Estimated by a model fitted to DFT

crystal; symmetry; case; functional; migration barrier [eV]
Al2O3; C2/m, #12; Au(i) migration, θ-phase, q = +3; ML-r2SCAN; 1.12
GaAs; F-43m; Cu migration by the interstitial mechanism, zinc-blende, charge +2; ML-HSE06; 0.52
YF3; Pnma, #62; S(i) migration, orthorhombic, q = +2; surrogate r2SCAN; 1.23
ZnO; P63mc, #186; Al(i) migration, wurtzite, q = +1; ML-estimated r2SCAN; 1.09
SiC; P63mc, #186; W(i) migration, 4H, q = +1; ML-HSE06; 2.6
Sc2O3; Ia-3, #206; Br(i) migration, bixbyite, q = +1; surrogate HSE06; 1.62
Si; Fd-3m, #227; Ta(i) migration, diamond-cubic, q = +2; surrogate r2SCAN; 2.39
YOF; R-3m; N migration by the interstitial mechanism, rhombohedral, charge +3; estimated r2SCAN; 1.13
ZrO2; P21/c, #14; Co(i) migration, monoclinic, q = 0; ML-r2SCAN; 2.02
AlAs; F-43m, #216; Pd(i) migration, zinc-blende, q = 0; estimated HSE06; 0.42
Ge; Fd-3m, #227; K–vacancy pair moving on the Ge sublattice, diamond-cubic, q = -1; ML-estimated HSE06; 2.05
BeO; P63mc; In migration by the interstitial mechanism, wurtzite, charge +3; surrogate r2SCAN; 1.97
LaAlO3; R-3c, #167; Ga(i) migration, rhombohedral, q = +1; surrogate r2SCAN; 1.08
ZrSiO4; I41/amd, #141; Pd(i) migration, zircon-type, q = 0; ML-r2SCAN; 0.12
AlN; P63mc; C migration by the interstitial mechanism, wurtzite, charge +4; estimated r2SCAN; 1.96
TiSi2; Fddd; Te migration by the vacancy mechanism, C54, on Ti's site, paired with a vacancy of Ti; ML-r2SCAN; 4.08